crystal & space group & method & remark & result \\
\hline
amorphous Ir63Si37 oxynitride with 15% N & - & ML-r2SCAN+rVV10 & a learned potential made the glass & formation energy -1.80 eV/atom \\
ScFe$_{5}$Sn$_{2}$ & P$\bar{4}$m2 & ML-DFT-r2SCAN & - & ρ(300 K) 49 micro-ohm cm \\